ML-r2SCAN+rVV10 and r2SCAN predicts that KNdSc2Se2S3 (P21/c) has an integrated intensity of the strongest infrared absorption band of 1048 km/mol.
ML-r2SCAN predicts that Ca₃MgTi₃B₂O₁₃ (#2) has an integrated intensity of the strongest infrared absorption band of 3138 km/mol.